Surrogate-model predictions

crystal  space group  case  method  remark  result
2H-WS2  -  C(S)–Be(i) complex  ML-predicted hybrid DFT (HSE06)  -  binding energy for (C(S)–Be(i))^0 from C(S)^-1 + Be(i)^+1 (> 0 is attractive) 3.32 eV
beta-Si3N4  P63/m  Ti(Si)–Ti(Si) complex  ML-predicted hybrid DFT (HSE06)  -  binding energy for neutral pair from neutral constituents (> 0 is attractive) 0.09 eV
LiTaO3  R3c  Mn migration by the interstitial mechanism, rhombohedral, charge 0  ML-predicted DFT (r2SCAN)  -  migration barrier 0.88 eV
zinc-blende SiGe  F-43m  O(Si)–Cr(i) complex, an ordered alloy  ML-hybrid DFT (HSE06)  -  binding energy for neutral pair from neutral constituents (> 0 is attractive) 1.82 eV
4H-SiC  -  V(Si)-mediated Ca(Si) diffusion, 4- charge state  estimated hybrid DFT (HSE06)  -  migration barrier 3.85 eV
rhombohedral perovskite LaAlO3  -  Zn(Al)–Zr(La) complex  ML-predicted hybrid DFT (HSE06)  shallow levels aren't counted  double donor level (+2/+1) below E_c 4.99 eV
fcc Pt  -  V(Pt)-mediated Ga(Pt) diffusion  ML-estimated DFT (r2SCAN)  -  migration barrier 1.22 eV
Cu2O  Pn-3m  F on O's site next to interstitial H  ML-estimated hybrid DFT (HSE06)  -  binding energy for neutral pair from neutral constituents (> 0 is attractive) 0.99 eV
alpha-GaN  -  La(Ga)–Mg(Ga) complex  ML-estimated hybrid DFT (HSE06)  -  binding energy for E_F = E_v + E_g/2 (> 0 is attractive) 0.04 eV
zinc-blende ZnTe  -  Ru(i) migration, 4+ charge state  surrogate hybrid DFT (HSE06)  -  migration barrier 1.41 eV
cubic BAs  F-43m  S on As's site next to Zr on B's site  ML-hybrid DFT (HSE06)  -  binding energy for (S(As)–Zr(B))^0 from S(As)^-1 + Zr(B)^+1 (> 0 is attractive) 1.48 eV
wurtzite AlN  P63mc  La(Al)–Li(Al) complex  estimated hybrid DFT (HSE06)  shallow levels aren't counted  donor level (+1/0) below E_c 4.52 eV
zinc-blende GaAs  F-43m  Cu(Ga)–Cr(i) complex  surrogate hybrid DFT (HSE06)  -  binding energy for neutral pair from neutral constituents (> 0 is attractive) 2.14 eV
monoclinic Ga2O3  -  C(O)–V(Ga) complex  ML-hybrid DFT (HSE06)  shallow levels aren't counted  transition level (+3/+1) above E_v 2.51 eV
monoclinic HfZrO4  Pc  Ga(Hf)–Sb(Zr) complex, an ordered alloy  ML-hybrid DFT (HSE06)  -  binding energy for (Ga(Hf)–Sb(Zr))^-4 from Ga(Hf)^-3 + Sb(Zr)^-1 (> 0 is attractive) -0.01 eV
cubic InP  F-43m  Si(In)–Mn(i) complex  ML-predicted hybrid DFT (HSE06)  -  binding energy for (Si(In)–Mn(i))^0 from Si(In)^+1 + Mn(i)^0 + e⁻ (> 0 is attractive) 0.15 eV